Estimates for ideal, clean interfaces

a film of Co2Si(100) [Pnma] on Hf2Te(100) [C2/m] was studied in surrogate r²SCAN+rVV10, where its work of separation W_sep equals 3.26 J/m2.
Within surrogate r²SCAN+rVV10, a film of Cu(100) [Fm-3m] on CoSn2(101) [I4/mcm] is found to have a work of separation W_sep of 2.37 J/m2.
Within surrogate r²SCAN+rVV10, Pm-3n Mo3Si(110) on P63/mmc Ru(0001) is found to have a work of separation W_sep of 4.99 J/m2.
Within surrogate r²SCAN+rVV10, P-3m1 Ta2C(10-10) on P63/mmc Os(0001) is found to have a work of separation W_sep of 6.31 J/m2.
a film of Co2B(211) [I4/mcm] on PtS(101) [P42/mmc] was studied in surrogate r²SCAN+rVV10 (remark: this method failed a lab check: work of separation), where its work of separation W_sep equals 2.32 J/m2.
Within surrogate r²SCAN+rVV10, a film of Au(111) [Fm-3m] on Ga2Te5(121) [I4/m] (remark: this method failed a lab check: work of separation) is found to have a work of separation W_sep of 0.98 J/m2.
Within surrogate r²SCAN+rVV10, a film of MgF2(110) [P42/mnm] on AgGaSe2(101) [I-42d] is found to have a work of separation W_sep of 0.48 J/m2.
a film of ZrSi2(001) [Cmcm] on NdSe(100) [Fm-3m] was studied in surrogate r²SCAN+rVV10, where its work of separation W_sep equals 1.52 J/m2.
a film of Mo5Si3(101) [I4/mcm] on Nb5Si3(101) [I4/mcm] was studied in surrogate r²SCAN+rVV10, where its work of separation W_sep equals 5.73 J/m2.
a film of Al2O3(0001) [R-3c] on K3As(0001) [P63/mmc] was studied in surrogate r²SCAN+rVV10, where its work of separation W_sep equals 1.21 J/m2.
a film of NdGa2(10-12) [P6/mmm] on TbHg(100) [Pm-3m] was studied in surrogate r²SCAN+rVV10, where its work of separation W_sep equals 2.76 J/m2.
Within surrogate r²SCAN+rVV10, P63/mmc Zr2InN(0001) on Pmn21 TaIrTe4(001) is found to have a work of separation W_sep of 1.63 J/m2.